A fitted model's guesses

ML-r2SCAN shifted to the HSE06 gap gives Ti$_8$InGaSb$_2$O$_{24}$ (P$\bar{1}$, triclinic) an estimated onset energy in excess of the band gap E$_g$ of 0.41 eV.
ML-r2SCAN shifted to the HSE06 gap predicts that Tl$_2$Sb$_2$SeS$_3$ (P$\bar{1}$, triclinic) has an estimated onset energy in excess of the band gap E$_g$ of 0.21 eV.